Estimates, from a fitted model

Columns: ML-estimated transverse sound velocity [km/s]; ML-estimated enthalpy of formation [eV/atom]; ML-estimated average atomic volume [Å³]; ML-estimated thermal conductivity [W m⁻¹ K⁻¹]; ML-estimated Debye temperature Θ_D [K]
LaBGe: 3.23, -0.72, 18.87, 4.52, 440
Ta₂CrC: 3.03, -0.37, 13.26, 23.7, 390
YSbAgS3 (Pnma): 2.08, -1.08, 22.9, 0.67, 230
Cs₀.₀₆Rb₀.₉₄Br: 1.39, -2.02, 41.3, 1.88, 130
CaCu2Ge2Pt: 2.21, -0.50, 16.88, 19.7, 280
Cu₀.₂₅Ag₀.₇₅InTe₂: 1.60, -0.30, 31.9, 1.29, 170
Ti₃InCN: 4.34, -1.13, 12.95, 16.8, 560
Ba₂LiDy₄Nb₃O₁₆: 3.22, -3.39, 13.50, 1.30, 420
Mg1.5Cd0.5Si0.79Sn0.2Sb0.01: 3.44, -0.18, 22.1, 2.50, 400
Be3Bi2: 1.96, 0.12, 18.75, 7.1, 230
LuH₂SNO₇: 2.18, -1.70, 11.53, 1.42, 310
Sr₀.₈Ca₀.₂ (Fm3̄m): 1.59, -0.02, 52.9, 34.5, 150
Ho₂MgIn: 2.03, -0.41, 26.2, 17.6, 220
Ni₀.₉₅Co₀.₀₅: 3.14, -0.01, 10.92, 126, 470
Ba0.42Ni4Sb6.19Sn5.81: 2.45, -0.27, 22.8, 21.2, 270
Na₂Cr₃W₂O₁₄ (P1̄): 2.48, -2.03, 13.31, 2.38, 340